Estimates, from a fitted model

# ML-estimated Debye characteristic temperature [K]; ML-estimated bulk modulus B [GPa]
Eu0.5Ca0.5I2: 132 18.3
Co2SnPb: 298 120
DyTe2B2C: 257 52
In15Cr2Te15: 161 31.7
CuRh2Se3.91Te0.09: 196 97
Zr2Ni0.2Fe0.8: 249 105
CoRuMoSi: 357 246
GdTaGe4 (space group P6/mmm): 310 109
SnSb0.6Bi1.4Te4: 157 35.1
Gd2Fe2O5: 375 135
TiVTaN3: 631 295
Sc2Zn3Si6O18: 623 152
HoGeRh2B2: 357 190
Mg(LiSn)6 (space group P6/mmm): 262 36.9
NdCuGe2: 322 93
HfPdAl: 280 152